Estimates for ideal, clean interfaces

Pm-3m RbCaF3(110) on I-42m Cu2CdGeTe4(110) by ML-estimated r2SCAN+rVV10 → work of separation 0.49 J/m²
Cmcm Hf3AlN(001) on P-4m2 AlInAs2(112) [zincblende (110)] by ML-estimated r2SCAN+rVV10 (remark: this method failed a lab check: work of separation) → work of separation 2.08 J/m²